Sc8GaCo6Ni2Sn2 (P4/mmm) / ML-r²SCAN / ħω_p: 3.4 eV
SrAu2O4(100) [I41/a] grown on LuPO4(110) [I41/amd] / ML-r²SCAN+rVV10 with HSE06 band edges / valence band offset of the film with respect to the substrate: 1.4 eV